Approximate values: calculated results with some random noise added.

The approximate DFT-r2SCAN data give the (1 0 0) in-plane migration barrier (upper bound) for hafnium-vacancy-assisted migration of hafnium-site indium in HfO₂ (P2₁/c, no. 14, monoclinic, charge state -5) (remark: The guest and the vacancy have formal charges of one sign, so they may repel, and be kept together only by the definition) as 2.73 eV.
System: oxygen-vacancy-assisted migration of oxygen-site nitrogen in Ga₂O₃ (C2/m, no. 12, β-phase, charge state -1); functional: approximate DFT-r2SCAN; (0 0 1) in-plane migration barrier (upper bound): about 4.07 eV.
The short answer is that the approximate DFT-r2SCAN upper bound to the energy barrier for migration in three dimensions for Au migration by the interstitial mechanism in GeO2 (P42/mnm, rutile, charge +3) is about 1.60 eV.
For a system consisting of Ruᵢ diffusion in Al₂O₃ (C2/m, no. 12, θ-phase, charge state +1, unpaired electrons: 1), the approximate DFT-r2SCAN upper bound to the energy barrier for migration in three dimensions is 2.76 eV.
For a system consisting of Taᵢ diffusion in YF₃ (Pnma, no. 62, orthorhombic, charge state +2, unpaired electrons: 1), the approximate DFT-r2SCAN upper bound to the energy barrier for migration in three dimensions is about 1.76 eV.
The approximate DFT-r2SCAN prediction for the (0 1 0) in-plane migration barrier (upper bound) of Feᵢ diffusion in ordered Hf₀.₅Zr₀.₅O₂ (Pc, no. 7, ordered ferroelectric, charge state +3, unpaired electrons: 1) (remark: If the spin changes on the way, to 3 unpaired electrons, the barrier in r2SCAN in the smaller cell could be as low as 2.37 eV; If the spin changes on the way, to 5 unpaired electrons, the barrier in r2SCAN could be as low as 2.23 eV; If the spin changes on the way, to 5 unpaired electrons, the barrier in HSE06 could be as low as 2.06 eV) is about 3.54 eV.
If approximate DFT-r2SCAN is used for Asᵢ diffusion in GeO₂ (P3₁21, no. 152, α-quartz, charge state -1), the resulting upper bound to the energy barrier for migration in three dimensions is about 1.71 eV.
The value we adopt for the approximate DFT-r2SCAN upper bound to the energy barrier for migration in three dimensions of Heᵢ diffusion in InGaZnO₄ (P2/m, no. 10, ordered crystalline, charge state 0) is about 2.65 eV.
The approximate DFT-r2SCAN number for the upper bound to the energy barrier for migration in three dimensions of Wᵢ diffusion in AlN (charge state +2, unpaired electrons: 2) is 2.02 eV.
Question: For Ruᵢ diffusion in SnO₂ (P4₂/mnm, no. 136, rutile, charge state +3, unpaired electrons: 1) (remark: r2SCAN's barrier changed by -0.32 eV from the smaller supercell to the larger, so it may not be converged in the cell's size; If the spin changes on the way, to 3 unpaired electrons, the barrier in r2SCAN could be as low as 1.95 eV; If the spin changes on the way, to 3 unpaired electrons, the barrier in HSE06 could be as low as 2.03 eV), what is the upper bound to the energy barrier for migration in three dimensions in approximate DFT-r2SCAN? Answer: about 2.45 eV.
